Output of a DFT surrogate for known or invented materials:

ML-HSE predicts that Lu2MoO6 [C2/c] has a predicted band gap of 3.2 eV. ML-HSE06+D3 predicts that CuSi2BN4 [I-42m] has a predicted band gap of 3.3 eV. ML-HSE predicts that Sr2PtAs2 [P2_1/m] has a predicted band gap of 0.0 eV. ML-HSE predicts that SrLi4CaO4 [I-42d] has a predicted band gap of 5.7 eV.